Within ML-HSE06 on a learned potential's paths, Ag migration by the vacancy mechanism in Na2HfAg6Sb2S11 in P-43n (charge: 1, path: the easiest) is found to have a migration barrier of 0.3 eV. Sr<sub>i</sub> migration in orthorhombic Cu3 O5 Sr2 in Cmmm, No. 65 (ion charge: 2, path: the easiest) was studied in ML-HSE06 on a learned potential's paths, where its migration barrier equals 1.7 eV. Within ML-r2SCAN on a learned potential's paths, Ba migration by the vacancy mechanism in BaZrO3 in Pm-3m (charge: 2, path: the easiest) is found to have a migration barrier of 4.3 eV. B vacancy hopping in orthorhombic MnB<sub>4</sub> (manganese tetraboride) in Pnnm, No. 58 (path: the easiest) was studied in ML-r2SCAN on a learned potential's paths, where its migration barrier equals 1.1 eV.